ML-r²SCAN+rVV10 gives CsK3Zn2Sn2 in Pm (temperature: 300) an isotopically pure average lattice thermal conductivity at 300 K (r2SCAN, BTE) of 0.61 W m-1 K-1.